Learned estimates of DFT results for known or invented materials

[ML-r²SCAN] V7Sr4 (C2/m): elastic constant C12 = 20 GPa
[ML-r²SCAN] U5Tl15Te12Se18Cl15 (No. 18): gap to the next-higher conduction band = 0.0 eV